Estimates, from a fitted model

Columns: ML-estimated Debye temperature [kelvins]; ML-estimated formation energy [eV/atom]; ML-estimated melting temperature T_m [K]; ML-estimated shear modulus [GPa]; ML-estimated Young modulus [GPa]
TaNiGe is 343 -0.45 1799 81 219
SmPRu2C is 375 -0.74 1919 93 234
Sb3Pt0.004N0.996 is 219 0.16 827 28.3 70
SrMn3V4O12 is 590 -2.52 1670 91 224
Sr0.97Er0.03Co2Al9 is 466 -0.35 1392 61 147
W3Sb7 is 269 0.06 1544 62 155
Ti2AlC0.35N0.65 is 724 -1.06 2328 122 291
Hf3Rh4 is 207 -0.92 1847 35.4 101
CuHg2InSe4 is 177 -0.36 1059 18.0 47.5
LaRu4Ga12 is 333 -0.42 1394 64 164
EuCo2Sb2 is 227 -0.53 1417 36.4 91
NiPd2Si is 371 -0.55 1465 75 206
Sn3As16Se27 is 196 -0.18 687 16.1 39.8
Cr0.93Ir0.07 (Im-3m, no. 229) is 550 0.05 1970 115 285
CeCdAg2 is 172 -0.22 1105 20.7 58
IrTaTiCrB is 419 -0.64 2114 137 343
Li2AsAu is 240 -0.57 1095 27.7 72
Rb3SbH5 is 165 -0.29 617 6.7 16.6
Ni0.1Rh0.9 is 440 0.01 1945 128 328
MnGaRh is 339 -0.52 1433 61 161
Cr0.7Te0.3 is 259 -0.15 1393 33.4 87
Te2Pb2Rh3 is 191 -0.31 1143 34.6 94
Au0.54Pt0.46Te2 is 186 -0.17 1109 26.0 67
TaSbS2 is 231 -0.86 1470 31.7 81
KAlTe2 (I4/mcm, no. 140) is 176 -0.96 1137 12.8 31.0
CaCr2Si2N is 516 -0.59 1652 85 211
Ag2HgCl4 is 108 -0.71 552 5.3 14.7
GeNiYb is 247 -0.72 1477 42.9 112
Ni2Os2O7 (Fd-3m, no. 227) is 474 -1.19 1599 87 225
SrAg2GeSe4 is 176 -0.77 1119 15.3 39.7
La4Al2Mn3O15 is 487 -3.13 1967 81 202
Ba2InReO6 is 379 -2.43 1937 63 168